Estimates for ideal, clean interfaces

{"compound": "trigonal titanium diselenide (0001)/hexagonal iron monostannide (20-21) junction", "method": "estimated r2SCAN+rVV10", "work of separation [J/m^2]": 0.81}
{"compound": "tetragonal Ta3B2(110)/tetragonal strontium hydride bromide (001) junction", "method": "estimated r2SCAN+rVV10", "remark": "this method failed a lab check: work of separation", "work of separation [J/m^2]": 0.59}